formula & space group & method & total (electronic + ionic) dielectric constant \\
\hline
Ca$_{2}$TiOF$_{6}$ & Cc, no. 9 & ML-HSE06 hybrid DFT & 10.0 \\